# Predictions of a model fitted to DFT (not calculations)

Cu3TaS4(110)/Na2Te(110) interface, coincidence cell 3 | ML-r²SCAN+rVV10 with HSE06 band edges | valence-band edge of Cu3TaS4 above that of Na2Te -0.07 eV
MgF2(101)/YNiSb(110) interface | ML-r²SCAN+rVV10 with HSE06 band edges | valence-band edge of MgF2 above that of YNiSb -6.82 eV
CeO2(111)/Ba3P14(10-1) interface | ML-r²SCAN+rVV10 with HSE06 band edges | valence-band edge of CeO2 above that of Ba3P14 -1.83 eV
ZrSiO4(100)/LaOF(101) interface | ML-r²SCAN+rVV10 with HSE06 band edges | valence-band edge of ZrSiO4 above that of LaOF -0.97 eV
cubic ZrO2(110)/Na2S5(110) interface | ML-r²SCAN+rVV10 with HSE06 band edges | valence-band edge of ZrO2 above that of Na2S5 -1.65 eV
trigonal GeO2(10-10)/CsH(100) interface | ML-r²SCAN+rVV10 with HSE06 band edges | valence-band edge of GeO2 above that of CsH -3.22 eV
XeF3(010)/cubic ZrO2(111) interface | ML-r²SCAN+rVV10 with HSE06 band edges | valence-band edge of XeF3 above that of ZrO2 -1.13 eV
ThOS(001)/MgO(100) interface | ML-r²SCAN+rVV10 with HSE06 band edges | valence-band edge of ThOS above that of MgO -0.36 eV
monoclinic Al2O3(100)/BaSnO3(100) interface, coincidence cell 2 | ML-r²SCAN+rVV10 with HSE06 band edges | valence-band edge of Al2O3 above that of BaSnO3 -0.08 eV
Ba3Nb2O8(0001)/InGa3N4(010) [wurtzite (11-20)] interface | ML-r²SCAN+rVV10 with HSE06 band edges | valence-band edge of Ba3Nb2O8 above that of InGa3N4 -2.16 eV
AgInS2(101)/RbCaF3(110) interface, coincidence cell 3 | ML-r²SCAN+rVV10 with HSE06 band edges | valence-band edge of AgInS2 above that of RbCaF3 4.23 eV
Gd2Ti2O7(100)/Ga2AsP(100) [zincblende (110)] interface | ML-r²SCAN+rVV10 with HSE06 band edges (remark: 4f levels left out) | valence-band edge of Gd2Ti2O7 above that of Ga2AsP -3.35 eV
NaF(100)/KMgF3(100) interface | ML-r²SCAN+rVV10 with HSE06 band edges | valence-band edge of NaF above that of KMgF3 0.34 eV
Fm-3m BaF2(110) on P-4m2 Ga2AsP(001) [zincblende (100)] | ML-r²SCAN+rVV10 with HSE06 band edges | valence-band edge of BaF2 above that of Ga2AsP -5.65 eV
P21/c As2Se3(010) on P21/c LaVO4(010), fit 2 | ML-r²SCAN+rVV10 with HSE06 band edges | valence-band edge of As2Se3 above that of LaVO4 2.46 eV
Li2Se(111)/Sc2Si2O7(010) interface | ML-r²SCAN+rVV10 with HSE06 band edges | valence-band edge of Li2Se above that of Sc2Si2O7 2.42 eV
SiO2(100) [P4_12_12]/InSb(110) interface | ML-r²SCAN+rVV10 with HSE06 band edges | valence-band edge of SiO2 above that of InSb -3.85 eV
hexagonal MoTe2(0001)/GaAs(100) interface | ML-r²SCAN+rVV10 with HSE06 band edges | valence-band edge of MoTe2 above that of GaAs -0.69 eV
SrZrN2(10-14)/Ge3N4(10-10) interface | ML-r²SCAN+rVV10 with HSE06 band edges | valence-band edge of SrZrN2 above that of Ge3N4 1.11 eV
Fm-3m RbF(100) on Pnma SrHfO3(010) | ML-r²SCAN+rVV10 with HSE06 band edges | valence-band edge of RbF above that of SrHfO3 -2.88 eV
AlP(110)/CaSO4(001) interface | ML-r²SCAN+rVV10 with HSE06 band edges | valence-band edge of AlP above that of CaSO4 3.32 eV
Rb2PtCl6(100)/Zr3GeO8(001) interface | ML-r²SCAN+rVV10 with HSE06 band edges | valence-band edge of Rb2PtCl6 above that of Zr3GeO8 1.35 eV
SrMg2As2(10-11)/CaO(100) interface | ML-r²SCAN+rVV10 with HSE06 band edges | valence-band edge of SrMg2As2 above that of CaO 2.39 eV
R-3m KYS2(10-14) on Fd-3m Ge(100) | ML-r²SCAN+rVV10 with HSE06 band edges | valence-band edge of KYS2 above that of Ge -2.49 eV